Machine-learning estimates for materials that may not exist:

formula & symmetry & functional & remark & result \\
\hline
amorphous SiO2/HfO2 with an oxide layer of 75% Zr and 25% Th & - & ML-r2SCAN meta-GGA & a learned potential made the glass; this method failed a lab check; the HfO2 is largely crystalline & threshold voltage shift -0.177 V \\
Ba9In8CS3O6 & Pmm2 & ML-r2SCAN meta-GGA & - & rigidity modulus 22.9 GPa \\